Formula & Space group & Theory & Remark & Highest optical phonon frequency at Γ [cm^-1] \\
\hline
BaTc(AsO$_{4}$)$_{2}$ & C2/m & ML-r²SCAN+U & without LO-TO splitting & 940 \\
BaLa$_{2}$O$_{4}$ & Cmcm & ML-DFT (r2SCAN) & without LO-TO splitting & 511 \\
BaNi$_{2}$(NO$_{4}$)$_{2}$ & R$\bar{3}$ & ML-r²SCAN+U & without LO-TO splitting & 1300 \\
RuZn & P2$_{1}$/c & ML-DFT (r2SCAN) & without LO-TO splitting & 264 \\
Ca2TaN3 & C2/c & ML-DFT (r2SCAN) & without LO-TO splitting & 884 \\
YWO4Br & P-1 & ML-DFT (r2SCAN) & without LO-TO splitting & 994 \\
Bi2CuS3 & P-1 & ML-hybrid DFT (HSE06) & without LO-TO splitting & 310 \\
Cu2Pt(CO3)(PO4) & P21 & ML-r²SCAN+U & without LO-TO splitting & 1564 \\
Y$_{2}$Ge$_{2}$SeO$_{6}$ & P1 & ML-DFT (r2SCAN) & without LO-TO splitting & 813 \\
Ca2BiAu4KrF31 & C2/c & ML-DFT (r2SCAN) & without LO-TO splitting & 704 \\
KHI$_{2}$ & C2/m & ML-r²SCANh & without LO-TO splitting & 977 \\
Sr(OH)$_{2}$ (strontium dihydroxide) & P$\bar{3}$m1 & ML-r²SCAN+rVV10 & without LO-TO splitting & 3775 \\
KPuTeSe & R3m & ML-DFT (r2SCAN) & without LO-TO splitting & 155 \\
SrCaZr$_{2}$SiO$_{10}$ & P$\bar{1}$ & ML-DFT (r2SCAN) & without LO-TO splitting & 1095 \\
Mo$_{2}$W$_{2}$O$_{7}$ & Cmmm & ML-r²SCAN+U & without LO-TO splitting & 750 \\
Sc$_{3}$Ni$_{6}$S$_{2}$O$_{14}$ & Pmc2$_{1}$ & ML-DFT (r2SCAN) & without LO-TO splitting & 963 \\
Ga$_{3}$AlSb$_{4}$ & P$\bar{4}$3m & ML-r²SCAN+rVV10 & without LO-TO splitting & 319 \\
CsNaHfTe$_{3}$ & P2$_{1}$ & ML-DFT (r2SCAN) & without LO-TO splitting & 204 \\
Mg$_{4}$GeTe$_{5}$ & R$\bar{3}$m & ML-DFT (r2SCAN) & without LO-TO splitting & 253 \\
TiSn$_{2}$O$_{4}$ & Pbam & ML-r²SCAN+rVV10 & without LO-TO splitting & 663 \\
SrCaU$_{2}$O$_{8}$ & P2$_{1}$/m & ML-DFT (r2SCAN) & without LO-TO splitting & 769 \\
Ti$_{2}$NbHgB$_{4}$ & P$\bar{6}$m2 & ML-DFT (r2SCAN) & without LO-TO splitting & 789 \\
Ba$_{2}$(PO$_{4}$)F & C2/c & ML-DFT (r2SCAN) & without LO-TO splitting & 1049 \\
tetragonal Ba2AuTe2F2 & P-4m2, No. 115 & ML-r²SCAN+rVV10 & without LO-TO splitting & 244 \\